A fitted model's guesses for materials that may not exist.

Q: What does ML-r²SCAN give for ThAg2 (space group P63/mmc)?
A: The interband ε2 (5 eV) is 6.55.

Task: estimate the ML-r²SCAN result for niobium aluminum boride (Nb₅Al₃B) (space group P6₃/mcm).
Answer: interband ε2 (5 eV) 10.8

Task: estimate the ML-r²SCAN result for the Zn-Ir compound ZnIr₃ (space group P4/mmm).
Answer: interband ε2 (5 eV) 6.87

Q: What does ML-r²SCAN give for the Rh-Pd-In compound Rh₂PdIn (space group I4/mmm)?
A: The interband ε2 (5 eV) is 5.71.

Task: estimate the ML-r²SCAN result for the Sr-Au-In compound Sr₂Au₃In₆ (space group P6̄2m).
Answer: interband ε2 (5 eV) 3.83

Q: What does ML-r²SCAN give for scandium iridium antimonide (Sc₃IrSb₇) (space group Cmcm)?
A: The interband ε2 (5 eV) is 8.42.

Task: estimate the ML-r²SCAN result for Mg₂ZrSc₂Al₄Pt (space group P4/mmm).
Answer: interband ε2 (5 eV) 9.4

Q: What does ML-r²SCAN give for the La-Rh-Al-Ga compound LaRhAlGa₂ (space group P4/nmm)?
A: The interband ε2 (5 eV) is 8.08.

Task: estimate the ML-r²SCAN result for the Ba-Au-Ga-Pb compound BaAu₄Ga₂Pb (space group R3̄m).
Answer: interband ε2 (5 eV) 4.46

Q: What does ML-r²SCAN give for yttrium tantalum silicide (Y₂Ta₃Si₄) (space group P2₁/c)?
A: The interband ε2 (5 eV) is 10.5.

Q: What does ML-r²SCAN give for cobalt iron silicide (Co₆FeSi) (space group P4/mmm)?
A: The interband ε2 (5 eV) is 6.21.

Task: estimate the ML-r2SCAN+rVV10 result for NbIn₅GaTe₂S₃ (space group P3m1).
Answer: interband ε2 (5 eV) 8.09

Q: What does ML-r²SCAN give for the Y-Ir-Ag compound Y₃IrAg (space group Fmmm)?
A: The interband ε2 (5 eV) is 6.99.

Task: estimate the ML-r²SCAN result for the Sr-Sc-Pt compound Sr₃ScPt₈ (space group R3m).
Answer: interband ε2 (5 eV) 6.01

Q: What does ML-r²SCAN give for calcium gold antimonide (CaAu₂Sb₅) (space group Immm)?
A: The interband ε2 (5 eV) is 4.85.

Q: What does ML-r²SCAN give for the La-In-Sn compound La₅In₄Sn (space group P4/mmm)?
A: The interband ε2 (5 eV) is 6.57.

Task: estimate the ML-r²SCAN result for the Sc-Ir-Sn compound Sc₃Ir₄Sn₄ (space group Pbca).
Answer: interband ε2 (5 eV) 10.1

Q: What does ML-r²SCAN give for SrRu₂GeAs (space group R3m)?
A: The interband ε2 (5 eV) is 6.83.

Q: What does ML-r²SCAN give for the La-Sc-Zn-Rh compound La₃Sc₄Zn₆Rh₁₀ (space group R32)?
A: The interband ε2 (5 eV) is 8.11.

Q: What does ML-r²SCAN give for Ba2Pb4GeSi3 (space group P-4m2)?
A: The interband ε2 (5 eV) is 5.93.

Q: What does ML-r²SCAN give for the Hf-Os-Ir-In compound HfOsIrIn (space group F4̄3m)?
A: The interband ε2 (5 eV) is 15.9.

Task: estimate the ML-r2SCAN+rVV10 result for the Ba-Ca-Rh-Bi compound Ba₂CaRh₃Bi₄ (space group P4̄m2).
Answer: interband ε2 (5 eV) 8.02

Q: What does ML-r²SCAN give for Sc3NiZn (space group Cmcm)?
A: The interband ε2 (5 eV) is 6.76.

Q: What does ML-r²SCAN give for Sr6Zn3In9Te6Pd10 (space group Cm)?
A: The interband ε2 (5 eV) is 6.05.

Q: What does ML-r²SCAN give for Nb4ZnPd3 (space group Pmmm)?
A: The interband ε2 (5 eV) is 10.4.

Task: estimate the ML-r²SCAN result for Ac3AgN4 (space group R-3m).
Answer: interband ε2 (5 eV) 5.88

Q: What does ML-r²SCAN give for the La-Mg-Rh-In compound LaMgRhIn₃ (space group Pmma)?
A: The interband ε2 (5 eV) is 7.28.

Task: estimate the ML-r2SCAN+rVV10 result for the La-Co-Rh-Au compound La₆CoRhAu (space group R3m).
Answer: interband ε2 (5 eV) 5.46

Q: What does ML-r2SCAN+rVV10 give for La₃SiSb (space group Cmmm)?
A: The interband ε2 (5 eV) is 8.18.

Task: estimate the ML-r2SCAN+rVV10 result for the Ba-Rh-Ni compound BaRh₂Ni (space group R3̄m).
Answer: interband ε2 (5 eV) 4.99

Task: estimate the ML-r²SCAN result for magnesium molybdenum carbide (Mg₂Mo₂C) (space group P3̄m1).
Answer: interband ε2 (5 eV) 7.80

Q: What does ML-r²SCAN give for the Mn-Pt-Al compound Mn₃Pt₁₂Al (space group P4/mmm)?
A: The interband ε2 (5 eV) is 6.16.